Estimates, from a fitted model

For each compound: ML-estimated Debye temperature [K]; ML-estimated ΔH_f [eV per atom]; ML-estimated volume per atom [Å³]; ML-estimated hardness H [GPa]; ML-estimated bulk modulus [GPa]
Ta0.1Hf0.9 (Im-3m) = 179 -0.03 21.9 1.95 102
Pr$_{0.98}$Sb$_{0.81}$Te$_{1.1132}$S$_{0.0968}$ = 221 -1.4 29.6 2.39 62
Re-Sn compound Re$_{3}$Sn$_{7}$ = 261 0.04 20.8 4.00 116
Ta2V1.84Si2.16 = 459 -0.61 14.57 14.5 210
NbPd = 338 -0.32 15.95 3.25 198
Ce$_{4}$Co$_{2}$In$_{0.7888}$Mg$_{0.1972}$Ge$_{4}$ = 257 -0.75 21.8 5.3 77
GeOZr = 471 -2.1 14.44 7.5 164
Li0.04Y2.96Pd = 191 -0.52 27.7 2.14 55